Surrogate-model predictions

LaCu2(10-10) grown on zinc(10-10) / ML-predicted r²SCAN+rVV10 / work of separation: 2.25 J/m²
palladium silicide (10-10) grown on calcium sulfate (100) / ML-predicted r²SCAN+rVV10 (remark: this method failed a lab check: work of separation) / work of separation: 0.53 J/m²
ε-GaSe(0001) grown on GST(0001) / ML-predicted r²SCAN+rVV10 / work of separation: 0.22 J/m²
nickel(100) grown on strontium molybdate (001) / ML-predicted r²SCAN+rVV10 (remark: this method failed a lab check: work of separation) / work of separation: 1.18 J/m²
CuAu3(110) grown on Ti3B4(001) / ML-predicted r²SCAN+rVV10 / work of separation: 3.77 J/m²
Zr3AlN(001) grown on Nb3Te(111) / ML-predicted r²SCAN+rVV10 / work of separation: 3.12 J/m²
ditungsten carbide (111) grown on beryllium fluoride (10-10) / ML-predicted r²SCAN+rVV10 (remark: this method failed a lab check: work of separation) / work of separation: 1.07 J/m²
strontium chloride (111) grown on potassium lanthanum sulfide (10-14) / ML-predicted r²SCAN+rVV10 / work of separation: 0.37 J/m²
lead selenide (100) grown on barium hydride bromide (001) / ML-predicted r²SCAN+rVV10 / work of separation: 0.51 J/m²
niobium diboride (10-11) grown on ZrNi3(10-10) / ML-predicted r²SCAN+rVV10 / work of separation: 4.24 J/m²
ScPdSb(110) grown on RbSmO2(10-14) / ML-predicted r²SCAN+rVV10 / work of separation: 0.98 J/m²
hexagonal zinc sulfide (0001)A grown on Y3TaO7(110) / ML-predicted r²SCAN+rVV10 / work of separation: 1.11 J/m²